Output of a DFT surrogate

crystal & space group & case & method & κ_lat without phonon-isotope scattering [W m-1 K-1] \\
\hline
trigonal Li2HfF6 & P-31m, trigonal & at a temperature of 300 K & ML-r2SCAN & 3.6 \\